Estimated by a model fitted to DFT

| Formula | Space group | Case | Method | Remark | Result |
|---|---|---|---|---|---|
| 4H-silicon carbide | P6₃mc, no. 186 | tin diffusing interstitially, q=+1 | surrogate DFT-r2SCAN | - | migration barrier 3.04 eV |
| monoclinic HfO2 | P21/c | vacancy of O next to interstitial Cu | ML-predicted DFT-HSE06 | shallow levels aren't counted | donor ionization energy (0/+) 0.81 eV |